Estimates for ideal, clean interfaces

[surrogate r2SCAN+rVV10] film of tetragonal Sn(101) on monoclinic Ni3Sn4(20-1): work of separation = 1.9 J/m²
[surrogate r2SCAN+rVV10] film of cubic Mo3Si(100) on cubic V3Sb(100): work of separation = 5.1 J/m²
[surrogate r2SCAN+rVV10] film of rhombohedral Bi4Se3(0001) on trigonal MgI2(0001) (remark: this method failed a lab check: work of separation): work of separation = 0.3 J/m²
[surrogate r2SCAN+rVV10] Ni(111) on top of TaB(111) (CrB type) (remark: this method has passed no lab check, and failed one on pairs that react): work of separation = 4.7 J/m²
[surrogate r2SCAN+rVV10] film of body-centered tetragonal In(001) on hexagonal Zr5Si3(10-10): work of separation = 2.7 J/m²
[surrogate r2SCAN+rVV10] film of body-centered tetragonal In(101) on orthorhombic Pt2Ge3(001): work of separation = 1.6 J/m²
[surrogate r2SCAN+rVV10] film of B2 VTc(110) on fcc Al(110): work of separation = 3.8 J/m²
[surrogate r2SCAN+rVV10] film of cubic KBr(110) on tetragonal SnO2(100): work of separation = 0.7 J/m²
[surrogate r2SCAN+rVV10] Pnma YCuS2(001) on Fm-3m CeO2(111): work of separation = 0.6 J/m²
[surrogate r2SCAN+rVV10] film of perovskite Ti3AlC(111) on tetragonal YPO4(110) (remark: this method failed a lab check: work of separation): work of separation = 1.9 J/m²
[surrogate r2SCAN+rVV10] film of orthorhombic TiGe2(010) on orthorhombic Zr3AlN(001): work of separation = 2.6 J/m²
[surrogate r2SCAN+rVV10] film of orthorhombic SrSnO3(010) on cubic CoAl2O4(100): work of separation = 2.5 J/m²
[surrogate r2SCAN+rVV10] R-3m RbHoSe2(0001) on P63/mmc LaSeF(10-12): work of separation = 0.5 J/m²
[surrogate r2SCAN+rVV10] P-62m TaN(10-10) on I4/mcm CoSn2(101): work of separation = 2.6 J/m²
[surrogate r2SCAN+rVV10] film of fcc Cu(110) on matlockite-type PbBrF(001) (remark: this method failed a lab check: work of separation): work of separation = 0.5 J/m²
[surrogate r2SCAN+rVV10] P63/mmc BN(0001) on Fm-3m AgBr(100): work of separation = 0.3 J/m²
[surrogate r2SCAN+rVV10] film of tetragonal V8N(100) on zinc-blende ZnTe(110) (remark: this method failed a lab check: work of separation): work of separation = 2.4 J/m²
[surrogate r2SCAN+rVV10] film of hexagonal WC(10-11) on cubic ZrC(100): work of separation = 3.1 J/m²
[surrogate r2SCAN+rVV10] P-3m1 TiSe2(0001) on R-3m RbYS2(0001) (remark: this method failed a lab check: work of separation): work of separation = 0.3 J/m²
[surrogate r2SCAN+rVV10] P63/mmc Mg(0001) on P-3m1 SrMg2As2(0001) (remark: this method failed a lab check: work of separation): work of separation = 0.7 J/m²
[surrogate r2SCAN+rVV10] film of trigonal MgBe2N2(0001) on cubic InAs(110): work of separation = 0.4 J/m²
[surrogate r2SCAN+rVV10] P4/mbm Hf3Ge2(110) on Fd-3m Lu2Sn2O7(110) (remark: this method failed a lab check: work of separation): work of separation = 2.9 J/m²
[surrogate r2SCAN+rVV10] film of hexagonal WC(10-11) on cubic ZrB12(100): work of separation = 4.6 J/m²
[surrogate r2SCAN+rVV10] Cmcm ScGe(001) on Fm-3m Co2MnGa(100): work of separation = 3.4 J/m²